{"compound": "LaTaB4", "space_group": "Pbam", "system": "(101) surface", "method": "ML-DFT-r2SCAN", "E_surf [J/m²]": 2.00}
{"compound": "TiSe2/ML WSe2 junction", "method": "ML-r2SCAN+rVV10 with HSE06 band edges", "remark": "this method failed a lab check", "n-SBH [eV]": 1.80}
{"compound": "N2NaP", "space_group": "I-42d, #122", "method": "ML-DFT-HSE06", "predicted E_gap [eV]": 5.71}
{"compound": "Bi2InZr6", "space_group": "P-62m, #189", "method": "ML-DFT-r2SCAN", "Drude plasma energy ħΩ_p [eV]": 1.87}
{"compound": "Mg12O36RhSr5W6", "space_group": "P-1, #2", "method": "ML-DFT-HSE06", "formation energy [eV/atom]": -2.57}
{"compound": "β-Al1.25In0.5Ga0.25O3/β-(InxGa1−x)2O3 (x = 0.125) heterojunction on β-Al0.25Ga1.75O3(010)", "method": "an ML model of a dielectric-dependent hybrid + SOC", "remark": "this method failed a lab check", "valence band offset Ev(first layer) − Ev(second layer) [eV]": -0.10}
{"compound": "Ac2O6S", "space_group": "C2/c, #15", "method": "ML-DFT-r2SCAN", "hole eff. mass [m₀]": 2.88}
{"compound": "MgO6Pr2Ti", "space_group": "R-3, #148", "method": "ML-DFT-HSE06", "high-frequency dielectric constant": 4.42}